A fitted model's guesses (not first-principles results)

A fluorine-for-oxygen substitution (F_O) in Mo2O4(P2O7) (space group Pnma, No. 62) was studied in ML-HSE06 (remark: further charges may be stable), where its (+/0) thermodynamic transition level above the valence band edge equals 2.74 eV.
Within ML-r²SCAN with HSE06 band edges, interstitial hydrogen (H_i) in CaFe2O4-type CaCo2O4 (remark: further charges may be stable) is found to have a (+/0) thermodynamic transition level above the valence band edge of 2.08 eV.
The silicon vacancy (V_Si) in BeSiAsP (space group Cc, No. 9) was studied in ML-HSE06 (remark: further charges may be stable), where its (+/0) thermodynamic transition level above the valence band edge equals 0.63 eV.
A hafnium-for-silicon substitution (Hf_Si) in kesterite Ag2ZnSiSe4 was studied in ML-HSE06 (remark: further charges may be stable), where its (+/0) thermodynamic transition level above the valence band edge equals 0.01 eV.
Within ML-HSE06, a rhenium-for-tungsten substitution (Re_W) in Ba3W2O9 (space group R-3c, No. 167) (remark: further charges may be stable) is found to have a (+/0) thermodynamic transition level above the valence band edge of 3.21 eV.
Within ML-HSE06, Ni on Ag's site in Ag2GeTe2S (space group Cmc21) (remark: further charges may be stable) is found to have a (+/0) thermodynamic transition level above the valence band edge of 0.26 eV.
Interstitial O in AgYO2 (space group C2/c) was studied in ML-r²SCAN with HSE06 band edges (remark: further charges may be stable), where its (+/0) thermodynamic transition level above the valence band edge equals 0.54 eV.
Within ML-r²SCAN with HSE06 band edges, Se vacancy in Mg3SeTe2 (space group Immm) (remark: further charges may be stable) is found to have a (+/0) thermodynamic transition level above the valence band edge of 1.45 eV.